Surrogate-model predictions (not first-principles results):

[ML-r2SCAN] MgFeIr2 [I-42m]: maximum plasma frequency = 4.32 eV
[ML-r2SCAN] PbTlRh3Se2 [#166]: maximum plasma frequency = 2.33 eV
[ML-r2SCAN] IrRh3Ca2As4 [#115]: maximum plasma frequency = 4.38 eV
[ML-r2SCAN] La2Ag3AuZn4 [P-4m2]: maximum plasma frequency = 4.87 eV
[ML-r2SCAN] Y2PtGe3 [Pmm2]: maximum plasma frequency = 4.04 eV
[ML-r2SCAN] GaVTiC [#187]: maximum plasma frequency = 3.00 eV
[ML-r2SCAN] Al2Tm5Ge [#140]: maximum plasma frequency = 2.08 eV
[ML-r2SCAN] Ta4Zr2Si3C3 [#15]: maximum plasma frequency = 4.20 eV
[ML-r2SCAN] Hf2La3N6 [#139]: maximum plasma frequency = 2.58 eV
[ML-r2SCAN] Al3MnY2 [#166]: maximum plasma frequency = 3.84 eV
[ML-r2SCAN] La2Sc2CuSi6Pd [#69]: maximum plasma frequency = 2.56 eV
[ML-r2SCAN] CrTi14Al [Amm2]: maximum plasma frequency = 1.70 eV
[ML-r2SCAN] V4Zr8As5N5 [#72]: maximum plasma frequency = 2.45 eV
[ML-r2SCAN+rVV10] La4C3 [#21]: maximum plasma frequency = 0.92 eV
[ML-r2SCAN] Ga3PdLa3Si2 [#2]: maximum plasma frequency = 2.78 eV
[ML-r2SCAN] AlCu2CaTe4 [#121]: maximum plasma frequency = 2.13 eV